MnAs2S4 (space group C2/m) | ML-r2SCAN+rVV10 | bulk modulus 29 GPa
strontium cobalt molybdenum oxide (Sr2Co3MoO8) (space group R-3m, no. 166) | ML-DFT (r2SCAN) | hole mass 5 m_e